Estimated by a model fitted to DFT

Crystal & Space group & System & Method & Remark & Result \\
\hline
zinc-blende ZnSe & F-43m & one Mg atom in place of a host Zn atom adjacent to an interstitial Mn atom & estimated HSE06 & shallow levels aren't counted & thermodynamic +1/0 level above the valence band 1.91 eV \\
zinc-blende SiGe & F-43m & one Al atom in place of a host Si atom with a vacant Si site as its nearest neighbour, an ordered alloy & surrogate HSE06 & shallow levels aren't counted & thermodynamic charge transition level (+1/0) from the valence band 0.14 eV \\
sinoite (Si2N2O) & - & gallium atom occupying a silicon site next to titanium at a silicon site & ML-HSE06 & shallow levels aren't counted & position of the +1/0 level above the VBM 0.07 eV \\
monoclinic HfO2 & - & Li substituting for Hf next to a Cu atom at an interstitial site & ML-HSE06 & shallow levels aren't counted & transition level for 0/-1 relative to the VBM 1.56 eV \\
2H-WSe2 & - & extra W atom between lattice sites immediately neighbouring the La_W substitutional defect & ML-predicted HSE06 & shallow levels aren't counted & ε(0/-1) above the valence band maximum 1.1 eV \\
InGaZnO4 & P2/m & complex of tantalum at an indium site and an extra, interstitial fluorine atom, an ordered alloy & ML-estimated HSE06 & shallow levels aren't counted & +2/+1 level, VBM-referenced 0.27 eV \\
rutile SnO2 & - & I_O-Na_Sn complex & ML-predicted HSE06 & shallow levels aren't counted & transition level above valence band (-1/-2) 1.95 eV \\
anatase TiO2 & - & Na at an interstitial site next to one Al atom in place of a host Ti atom & surrogate HSE06 & shallow levels aren't counted & +1/0 level, VBM-referenced 0.68 eV \\
α-Al2O3 & - & Sn_Al substitutional defect directly beside an extra Cu atom between lattice sites & estimated HSE06 & shallow levels aren't counted & +4/+3 level relative to the VBM 0.29 eV \\
2H-MoS2 & P63/mmc & Be_Mo-Mo_i pair & ML-estimated HSE06 & shallow levels aren't counted & transition level above valence band (+1/0) 0.06 eV \\
bixbyite Y2O3 & - & C atom occupying an O site next to a Fe interstitial & ML-predicted HSE06 & shallow levels aren't counted & energy of the -1/-2 transition above the valence band top 4.58 eV \\
4H-SiC & P63mc & first-neighbour pair formed by substitutional F on the C site and the Mo_C substitutional defect & surrogate HSE06 & shallow levels aren't counted & +5/+3 thermodynamic level (from VBM) 0.08 eV \\
zinc-blende GaAs & - & nearest-neighbour pair of one S atom in place of a host As atom and Ag on the Ga sublattice & ML-predicted HSE06 & shallow levels aren't counted & energy of the 0/-1 transition above the valence band top 0.3 eV \\
germanium & - & Te occupying one Ge site with the P-on-Ge substitution as its nearest neighbour & ML-predicted HSE06 & shallow levels aren't counted & transition level for +2/+1 relative to the VBM 0.15 eV \\
wurtzite AlN & - & nearest-neighbor pair of a Na interstitial and a vacant Al site & ML-estimated HSE06 & shallow levels aren't counted & ε(+1/0) above the valence band maximum 1.07 eV \\
alpha-SnO & P4/nmm & nearest-neighbor pair of Y at a Sn site and B in place of one Sn atom & ML-estimated HSE06 & shallow levels aren't counted & +1/0 level, VBM-referenced 0.19 eV \\
monoclinic ZrO2 & - & one Ba atom in place of a host Zr atom and Ca on the Zr sublattice side by side & estimated HSE06 & shallow levels aren't counted & transition level above valence band (-2/-4) 2.27 eV \\
silicon & - & nearest-neighbour configuration of Ga on the Si sublattice and substitutional B on the Si site & estimated HSE06 & shallow levels aren't counted & energy of the -1/-2 transition above the valence band top 0.44 eV \\
zinc-blende BN & - & substitutional Be on the B sublattice next to Si in place of one N atom & ML-HSE06 & shallow levels aren't counted & position of the +4/+2 level above the VBM 0.36 eV \\
hafnon, HfSiO4 & - & Nb at a site normally held by Hf adjacent to an interstitial H atom & estimated HSE06 & shallow levels aren't counted & energy of the +1/0 transition above the valence band top 4.08 eV \\
CuAu-type InGaAs2 & - & P_Ga substitutional defect in the first coordination shell of an empty In lattice site, an ordered alloy & ML-estimated HSE06 & shallow levels aren't counted & location of ε(0/-1) above the valence band edge 0.49 eV \\
rhombohedral LaAlO3 & - & Ge_Al substitution next to P at a La site & estimated HSE06 & shallow levels aren't counted & transition level above valence band (-2/-3) 4.84 eV \\
cubic Sc2O3 & Ia-3 & C_i defect and Re occupying one Sc site side by side & ML-estimated HSE06 & shallow levels aren't counted & thermodynamic 0/-1 level above the valence band 3.94 eV \\
wurtzite ZnO & P63mc & Mg on Zn's site next to P on Zn's site & ML-estimated HSE06 & shallow levels aren't counted & transition level for +3/+1 relative to the VBM 1.74 eV \\